* Y4MgAg2Au (R-3m): ML-r²SCAN plasma frequency 3.60 eV
* TaPd₂Se₃ bilayer: ML-r²SCAN+rVV10 (remark: this method failed a lab check) interlayer separation energy 0.368 J m-2